Estimates for ideal, clean interfaces

| crystal | theory | remark | work of separation [J/m²] |
|---|---|---|---|
| hexagonal Nb₅N₆(10-10)/rhombohedral Bi₃Se₄(0001) stack | ML-r²SCAN+rVV10 | - | 2.09 |
| hexagonal Be(10-10)/cubic ThN(100) stack | ML-r²SCAN+rVV10 | - | 2.94 |
| Cmcm FeAl6(100) on F-43m BP(110) | ML-r²SCAN+rVV10 | this method failed a lab check: work of separation | 1.87 |
| hexagonal NbB₂(0001)/cubic Laves phase LuIr₂(111) stack | ML-r²SCAN+rVV10 | - | 6.07 |
| tetragonal MoB(001)/rutile-type RuO₂(110) stack | ML-r²SCAN+rVV10 | - | 3.06 |
| Pnnm PtGe2(010) on P63/mmc LaSeF(10-12) | ML-r²SCAN+rVV10 | this method failed a lab check: work of separation | 0.94 |
| hexagonal Y₅Ge₃(0001)/hexagonal C(0001) stack | ML-r²SCAN+rVV10 | - | 1.04 |
| Fd-3m Gd2Ti2O7(100) on Fm-3m NaI(100) | ML-r²SCAN+rVV10 | - | 0.48 |
| CaF2-type NiSi₂(111)/cubic BaO(100) stack | ML-r²SCAN+rVV10 | this method failed a lab check: work of separation | 1.06 |
| TiSi₂(111) [Fddd]/hexagonal Sr(0001) stack | ML-r²SCAN+rVV10 | - | 1.94 |
| hexagonal Sc₅Si₃(10-10)/cubic BaNbO₃(110) stack | ML-r²SCAN+rVV10 | - | 2.27 |
| P-4m2 HgCdTe2(112) [zincblende (110)] on Fm-3m CeO2(111) | ML-r²SCAN+rVV10 | - | 0.33 |
| bct In(001)/B35 CoSn(20-21) stack | ML-r²SCAN+rVV10 | - | 1.81 |
| cubic Laves phase MgCu₂(111)/hexagonal Pm(0001) stack | ML-r²SCAN+rVV10 | - | 2.76 |
| cubic NdSe(100)/rhombohedral CaCN₂(11-20) stack | ML-r²SCAN+rVV10 | this method failed a lab check: work of separation | 0.77 |
| Pm-3m NdZn(110) on Pm-3m YZn(111) | ML-r²SCAN+rVV10 | - | 2.1 |
| cubic TmMg(110)/Th3P4-type Th₃Sb₄(110) stack | ML-r²SCAN+rVV10 | this method failed a lab check: work of separation | 1.76 |
| face-centered cubic Ni(110)/cubic BeSe(111)A stack | ML-r²SCAN+rVV10 | this method failed a lab check: work of separation | 2.01 |
| Pnma Co2Si(100) on Pnma GeS(001) | ML-r²SCAN+rVV10 | this method failed a lab check: work of separation | 2.42 |
| cubic LaB₆(111)/SnSe(010) [Cmcm] stack | ML-r²SCAN+rVV10 | this method failed a lab check: work of separation | 0.61 |
| P42/mnm IrO2(101) on P-6m2 MoP(10-10) | ML-r²SCAN+rVV10 | - | 2.7 |
| Pm-3m TiIr3(110) on P42/mnm SnO2(110) | ML-r²SCAN+rVV10 | this method failed a lab check: work of separation | 2.07 |
| Fm-3m KBr(100) on R-3m NaScO2(10-14) | ML-r²SCAN+rVV10 | - | 0.31 |
| tetragonal BaS₃(100)/rhombohedral KLaTe₂(0001) stack | ML-r²SCAN+rVV10 | - | 0.28 |